# Estimates from a network trained on simulations for known or invented materials (not calculations)

Y2SiO5(11-1) (C2/c) on a Cu2HgSiTe4(110) (I-42m) substrate; ML-r2SCAN+rVV10 with HSE06 band edges; VBO (Y2SiO5 − Cu2HgSiTe4) -3.01 eV
amorphous Sb37Te63; ML-r2SCAN+D3 (remark: a learned potential made the glass); formation energy per atom (ΔE_f) 0.00 eV per atom